Q: What does ML-r2SCAN with HSE06 band edges give for Br on Se's site in BaAgSeF (P4/nmm) (in the growth that favours it most) (remark: further charges may be stable)?
A: The formation energy (E_F = E_g/2) is 0.94 eV.

Q: What does ML-r2SCAN+rVV10 with HSE06 band edges give for titanium trisulfide (001) covered by zinc selenide (111)A, lattice match 2?
A: The E_v(film) - E_v(substrate) is 0.61 eV.

Task: estimate the ML-r2SCAN with HSE06 band edges result for Mg on Sc's site in SrSc2(SeO3)4 (P-1) (in the growth that favours it most) (remark: further charges may be stable).
Answer: formation energy (E_F = E_g/2) -0.36 eV

Q: What does ML-r2SCAN+rVV10 give for a dilute Ga solute in germanium (#166)?
A: The solution enthalpy referenced to the pure solute element is 0.25 eV.